- Gd3Si5 on InAs(001): ML-r²SCAN interface energy -0.04 J/m²
- Lu5Si3 on AlP(001): ML-r²SCAN interface energy 0.15 J/m²
- MgRh on top of GaAs(001): ML-r²SCAN interface energy 0.23 J/m²
- MoRh3 on top of 6H-SiC(000-1): ML-r²SCAN interface energy 0.37 J/m²
- Y3Si5 on BAs(110): ML-r²SCAN interface energy 0.14 J/m²
- TiCo3 on top of β-Ga2O3(100): ML-r²SCAN interface energy -0.18 J/m²
- Ti3Cu4 on top of c-BN(001): ML-r²SCAN interface energy 2.55 J/m²
- RhSb on top of Ge(001): ML-r²SCAN interface energy 0.63 J/m²
- TiGe2 on top of InP(001): ML-r²SCAN interface energy 0.77 J/m²
- Ni2B on InAs(110): ML-r²SCAN interface energy 1.27 J/m²
- TaNi2 on top of Si(110), with segregated Au: ML-r²SCAN interface energy 0.26 J/m²
- Sc3FeC4 on top of GaP(110): ML-r²SCAN interface energy -0.15 J/m²
- Ti3Au on AlGaAs2(001): ML-r²SCAN interface energy 0.21 J/m²
- TaV2 on AlGaN2(000-1): ML-r²SCAN interface energy 0.03 J/m²
- PtSn2 on top of 4H-SiC(000-1): ML-r²SCAN interface energy 1.45 J/m²
- VPt3 on top of F-terminated diamond(110): ML-r²SCAN interface energy -2.69 J/m²
- C49-TiSi2 on top of AlN(0001): ML-r²SCAN interface energy 2.02 J/m²
- ScCo on top of Si(111), with segregated In: ML-r²SCAN interface energy 0.07 J/m²
- La3In on top of Ge(111): ML-r²SCAN interface energy -1.83 J/m²
- Ti2Ga on top of ZnO(10-10): ML-r²SCAN interface energy -2.15 J/m²
- Y2C on Ge(110): ML-r²SCAN interface energy -1.08 J/m²
- Ni2Ge on top of CdTe(001): ML-r²SCAN interface energy 1.10 J/m²
- YAs on top of GaAs(001): ML-r²SCAN interface energy 0.83 J/m²
- InBi on top of AlGaSb2(001): ML-r²SCAN interface energy 0.33 J/m²
- Er on AlSb(110): ML-r²SCAN interface energy -1.59 J/m²
- NbAl3 on top of CdS(10-10): ML-r²SCAN interface energy 0.86 J/m²
- LaTe on top of H-terminated diamond(110): ML-r²SCAN interface energy -0.34 J/m²
- VZn3 on top of ZnO(0001): ML-r²SCAN interface energy 0.94 J/m²
- MgRh on InGaP2(110): ML-r²SCAN interface energy -0.22 J/m²
- LaRh2 on top of SiGe(001): ML-r²SCAN interface energy -0.64 J/m²
- V3Pd on top of AlSb(110): ML-r²SCAN interface energy 0.61 J/m²
- AuAl2 on AlGaN2(10-10): ML-r²SCAN interface energy 1.05 J/m²